Estimated by a model fitted to DFT

corundum (alumina), lithium-titanium pair (Li(i)–Ti(Al)) by ML-DFT-HSE06 -> binding energy E_b (Fermi energy at the valence band edge, > 0 is attractive) -0.38 eV
silicon carbide (SiC) in P6_3mc, no. 186, diffusion of silicon-site zinc via silicon vacancies, 4H, q = -1 by surrogate DFT-r2SCAN -> migration barrier 3.69 eV